Estimated by a model fitted to DFT

TiO2 (I41/amd), Mn_i [+2], anatase / ML-predicted r2SCAN / migration barrier 0.82 eV
ZrO2, Fe(i)(+2), tetragonal / ML-predicted r2SCAN / activation energy for migration 1.9 eV
LiTaO3, Br interstitial carrying total charge +1, rhombohedral / ML-estimated HSE06 / hopping barrier for long-range diffusion 1.06 eV
polar orthorhombic HfO2, As_O + V_O complex carrying total charge -1 / surrogate HSE06 / migration enthalpy 3.12 eV
SiC, F_Si + V_Si complex in the -1 charge state, 3C / ML-estimated r2SCAN / hopping barrier for long-range diffusion 6.28 eV
SiO2, interstitial B in charge state 0, α-quartz / ML-estimated r2SCAN / migration barrier 2.02 eV
zinc-blende GaP, Zr on interstitial sites [+4] / surrogate r2SCAN / migration barrier 2.28 eV
C (Fd-3m), C-site Re with an adjacent C vacancy in charge state +2, diamond-cubic / ML-r2SCAN / migration enthalpy 7.88 eV
zinc-blende CdTe, Br_int with charge +3 / ML-r2SCAN / kinetic barrier to long-range diffusion 0.95 eV
fluorite CaF2, mobile interstitial Cr, q = +3 / ML-estimated HSE06 / activation energy for migration 2.14 eV
silicon, +2 state of interstitially diffusing Zr / ML-predicted r2SCAN / rate-limiting migration barrier 1.79 eV
ZnS, substitutional Ta on the Zn sublattice diffusing with a Zn vacancy, q = +1, zinc-blende / ML-predicted HSE06 / migration energy 1.84 eV